ML-r²SCAN gives Zn3Ga6Ge8 (space group Pm) a spectral extent of optical hyperbolicity of 0.088 eV.
ML-r²SCAN predicts that CrAs4 (space group No. 15) has a spectral extent of optical hyperbolicity of 0.000 eV.
ML-r²SCAN predicts that MgCo4Cu4 (space group I4/mmm) has a spectral extent of optical hyperbolicity of 0.000 eV.
ML-r²SCAN predicts that ordered CaMg0.75Zn0.25 (space group No. 123) has a spectral extent of optical hyperbolicity of 0.000 eV.
ML-r²SCAN gives TiCo2B4 (space group No. 71) a spectral extent of optical hyperbolicity of 0.000 eV.
ML-r²SCAN predicts that Hf2MoPt (space group P4/mmm) has a spectral extent of optical hyperbolicity of 0.000 eV.
ML-r²SCAN predicts that LaCo2B2 (space group No. 139) has a spectral extent of optical hyperbolicity of 0.000 eV.
ML-r²SCAN predicts that Ru3Al2Si4 (space group Cmcm) has a spectral extent of optical hyperbolicity of 0.248 eV.
ML-r²SCAN predicts that Y2ScCoAl3Ge2 (space group Amm2) has a spectral extent of optical hyperbolicity of 0.000 eV.
ML-r²SCAN predicts that CaLaIr (space group No. 62) has a spectral extent of optical hyperbolicity of 0.000 eV.
ML-r²SCAN predicts that BaCaZn2Sn2 (space group P-3m1) has a spectral extent of optical hyperbolicity of 0.000 eV.
ML-r²SCAN gives BaCu4Si (space group Cmmm) a spectral extent of optical hyperbolicity of 0.000 eV.
ML-r²SCAN predicts that WTa2Si (space group Cmcm) has a spectral extent of optical hyperbolicity of 0.000 eV.
ML-r²SCAN predicts that Rh3Pd2Cl2Sn4 (space group No. 164) has a spectral extent of optical hyperbolicity of 0.001 eV.
ML-r²SCAN gives Sc6HfAl2 (space group No. 189) a spectral extent of optical hyperbolicity of 0.000 eV.
ML-r²SCAN predicts that ordered Sr2.5Ca0.5Mg2 (space group No. 123) has a spectral extent of optical hyperbolicity of 0.000 eV.